Compound  Space group  Theory  Static permittivity
trigonal SnP2O6F2  P-3, trigonal  ML-r2SCAN and r2SCAN+rVV10  4.99